Predictions of a model fitted to DFT for possibly hypothetical materials:

* NiMn3S6 (R-3): ML-r²SCAN elastic constant C11 117 GPa
* Ba4V4O11 (Pm): ML-r2SCAN+U and HSE06 elastic constant C11 189 GPa
* Lu2PtGe6 (P2/m): ML-r²SCAN elastic constant C11 173 GPa
* NaRuAl4 (Pmma): ML-r²SCAN elastic constant C11 126 GPa
* Sr7Y4O11 (P4/mnc): ML-r²SCAN elastic constant C11 180 GPa
* Y2LaZn2Ge2 (P-1): ML-r2SCAN+rVV10 elastic constant C11 146 GPa
* Fe10H15CdClO9P2 (P-1): ML-r2SCAN+rVV10 elastic constant C11 78 GPa
* Y3Cu4Au2 (R3c): ML-r²SCAN elastic constant C11 129 GPa
* BaFe2H8 (C2): ML-r2SCAN+U elastic constant C11 92 GPa
* MgIrZnSi (P6_3mc): ML-r²SCAN elastic constant C11 286 GPa
* Be3V2O7 (Cmce): ML-r2SCAN+U elastic constant C11 384 GPa
* La5Ga2NiTe3As (Cmcm): ML-r2SCAN+rVV10 elastic constant C11 100 GPa
* Sr3Cd8 (P3m1): ML-r²SCAN elastic constant C11 61 GPa
* AgScS2 (R3m): ML-r²SCAN elastic constant C11 119 GPa
* ZrCuAs (P6_3/mmc): ML-r²SCAN elastic constant C11 248 GPa
* Lu8Sn3Te4S (Pmm2): ML-r2SCAN+rVV10 elastic constant C11 132 GPa
* CdBiO2I (P2_1/m): ML-r²SCAN elastic constant C11 67 GPa
* La2Tl7P2RhO11 (P-4m2): ML-r²SCAN elastic constant C11 80 GPa
* C8H8Br2CdPb2S2 (P-1): ML-r2SCAN+rVV10 elastic constant C11 40 GPa
* Nb8In4CMg3 (P-3m1): ML-r²SCAN elastic constant C11 212 GPa
* Sc5CdAu6 (Immm): ML-r²SCAN elastic constant C11 158 GPa
* BaLaSi2 (Cmcm): ML-r²SCAN elastic constant C11 96 GPa
* Ca4Al6WO16 (P4/nbm): ML-r²SCAN elastic constant C11 184 GPa
* Zr3RhPtGaZn3 (P-6): ML-r²SCAN elastic constant C11 219 GPa
* Te7H5ONS (P21): ML-r2SCAN+rVV10 elastic constant C11 34 GPa
* Ta8NiIr3 (P4/mmm): ML-r²SCAN elastic constant C11 363 GPa
* ScHfPtCu (F-43m): ML-r²SCAN elastic constant C11 190 GPa
* Al6InGaIr4Pt6 (I4/mmm): ML-r²SCAN elastic constant C11 357 GPa
* Y2Rh3Ir2B4 (Fmmm): ML-r²SCAN elastic constant C11 411 GPa
* Sc8O3C5 (R-3m): ML-r²SCAN elastic constant C11 351 GPa
* MnCrS (P2_1/c): ML-r²SCAN elastic constant C11 127 GPa
* Au3WGa2 (Cmmm): ML-r²SCAN elastic constant C11 202 GPa